Within ML-r²SCAN+rVV10, trigonal CsBa2Al2Bi (space group P-3m1) is found to have a formation enthalpy of -0.5 eV atom⁻¹.
the interface between niobium monoxide and silicon (100) was studied in ML-r²SCAN with HSE06 band edges (remark: this method failed a lab check), where its n-SBH equals 0.4 eV.
trigonal GST (0001) on top of rhombohedral RbHoS2 (0001) was studied in ML-r²SCAN+rVV10 with HSE06 band edges (remark: 4f levels left out), where its ΔE_v (Ge2Sb2Te5 relative to RbHoS2) equals -0.1 eV.
Within ML-r²SCAN with HSE06 band edges, PdPb2 on β-Ga2O3(-201) (remark: this method failed a lab check) is found to have an n-SBH of 0.6 eV.
P-6m2 NbN(10-10) on P43212 ZnP2(001) was studied in ML-r²SCAN+rVV10 with HSE06 band edges (remark: this method failed a lab check), where its n-SBH equals 1.3 eV.
Within ML-r²SCAN+rVV10, monoclinic AlSnBrCl4 (space group C2/m) (remark: without LO-TO splitting) is found to have an ω_max(Γ) of 489 cm⁻¹.
Within ML-r²SCAN, Ir2MoGa (space group P4/mmm) is found to have a formation enthalpy of -0.4 eV atom⁻¹.
A (100) slab of orthorhombic Sr4IrZn3 (space group Pmm2) was studied in ML-r²SCAN, where its surface energy equals 0.5 J/m2.
Within ML-r²SCAN, La3Si deposited on amorphous hafnium silicate (remark: a learned potential made the glass) is found to have a rigid work of separation of 2.7 J/m2.
Within ML-r²SCAN with HSE06's shift, melt-quenched amorphous Si0.43Al0.4B0.17OxNy (N/(N+O) = 0.22) (remark: a learned potential made the glass; this method failed a lab check) is found to have a predicted Tauc-plot optical bandgap of 5.7 eV.
A (010) slab of orthorhombic BaSc2Se4 (space group Cmcm) (from the bulk band edges) was studied in ML-HSE06, where its ionisation energy equals 5.4 eV.
Ru3Ti deposited on amorphous hafnium oxide was studied in ML-r²SCAN (remark: a learned potential made the glass; this method failed a lab check), where its metal gate effective work function equals 4.2 eV.
orthorhombic HfTa2Si6 (space group C222) was studied in ML-r²SCAN, where its shear modulus equals 148 GPa.
Within ML-r²SCAN+rVV10 with HSE06 band edges, F-43m BP(110) on Pnnm InS(010) is found to have a ΔE_v (BP relative to InS) of 0.4 eV.
Mn4AlZnFe2 (space group R3m) was studied in ML-r²SCAN, where its plasma energy ħω_p equals 2.9 eV.
Sc2Au (space group P42/mnm) was studied in ML-PBEsol, where its room-temperature resistivity equals 100 uOhm cm.
Within ML-r²SCAN+rVV10, single-layer zirconium nitride chloride/iron (110) is found to have an unrelaxed W_sep of 0.4 J/m2.
Within ML-r²SCAN, monoclinic Ti2CuGe2 (space group C2/m) is found to have a formation enthalpy of -0.5 eV atom⁻¹.
the junction between PbSn0.25Ti0.75O3 and BiAlO3 (substrate: Ba0.5Sr0.5TiO3(001)) was studied in an ML model of a dielectric-dependent hybrid with spin–orbit coupling (remark: this method failed a lab check), where its ΔE_v (PbSn0.25Ti0.75O3 relative to BiAlO3) equals 0.4 eV.
Within ML-r²SCAN with hybrid band edges, amorphous Ta2O5 on InAlAs2 (remark: a learned potential made the glass; this method failed a lab check) is found to have a ΔE_c (Ta2O5 relative to InAlAs2) of 0.9 eV.
Within ML-r²SCAN+rVV10 with HSE06 band edges, trigonal Ho2O2Se (0001) on top of trigonal CaMg2As2 (0001) (remark: 4f levels left out) is found to have a ΔE_v (Ho2O2Se relative to CaMg2As2) of -1.2 eV.
Within ML-r²SCAN+rVV10, melt-quenched amorphous La0.64Zn0.25Lu0.11O1.375 (remark: a learned potential made the glass) is found to have an energy of formation ΔE_f of -3.2 eV atom⁻¹.
cubic lithium telluride (110) on top of BaSiH6 (11-20) [R-3m] was studied in ML-r²SCAN+rVV10 with HSE06 band edges, where its ΔE_v (Li2Te relative to BaSiH6) equals 1.1 eV.
A neutral C vacancy in Zr4C5 (space group C2/m) (C-rich) was studied in ML-r²SCAN, where its E_form equals 0.5 eV.
Zn14H15As3P (space group P-1) was studied in ML-r²SCAN+rVV10, where its effective mass (holes) equals 1.0 m₀.
Within ML-r²SCAN with HSE06's shift, melt-quenched amorphous Mg0.75B0.25O1.125 (remark: a learned potential made the glass; this method failed a lab check) is found to have a predicted Tauc-plot optical bandgap of 5.1 eV.
Within ML-r²SCAN+rVV10, trigonal ScCr3As3 (space group P3m1) is found to have a formation enthalpy of -0.6 eV atom⁻¹.
Within ML-r²SCAN+rVV10 with HSE06 band edges, Fm-3m RbCl(110) on Fm-3m GeTe(100) is found to have a ΔE_v (RbCl relative to GeTe) of -3.6 eV.
Within ML-HSE06, a Mn dopant on a Sn site (Mn_Sn) in tetragonal Ag2BeSnSe4 (space group I-4) (remark: further charges may be stable) is found to have a (0/1-) level relative to the valence band maximum of 0.4 eV.
Within ML-r²SCAN on a learned potential's paths, Cd migration by the vacancy mechanism in CdGeN2 (space group Pna21) (charge: 2, path: the easiest) is found to have a migration barrier of 0.9 eV.
Within ML-r²SCAN+U, rhombohedral NaMn2AlO4 (space group R-3m) is found to have a shear modulus of 77 GPa.
Co on Si's site in SiS2 (space group I-42d) was studied in ML-r²SCAN with HSE06 band edges (remark: further charges may be stable), where its (1+/0) level relative to the valence band maximum equals 0.6 eV.